Estimated by a model fitted to DFT

At the ML-estimated r2SCAN+rVV10 level, trigonal InSiTe3(0001) on trigonal Hf2N2S(0001) shows a work of separation (WoS) of 0.36 J/m².